ML estimates for known or invented materials (not first-principles results)

(010) orthorhombic Ag₃Ba₆O surface in Cmc2₁ / ML-r2SCAN meta-GGA / E_vac − EF: 2.3 eV